Machine-learning estimates, not calculations

Y2O3, +5 state of interstitial Nb, bixbyite; ML-estimated r2SCAN; migration barrier 2.09 eV
GaAs, Fe_Ga-V_Ga pair, q = -4, zinc-blende; ML-predicted r2SCAN; migration barrier 1.93 eV
SiC (P6$_3$mc, #186), Si-vacancy-assisted migration of Si-site vanadium, 4H, net charge 0; ML-estimated DFT (r2SCAN); migration barrier 5.08 eV
GeO2, Mo on the Ge site paired with a Ge vacancy, q = -2, rutile; ML-estimated r2SCAN; energy barrier for diffusion (excluding formation) 3.27 eV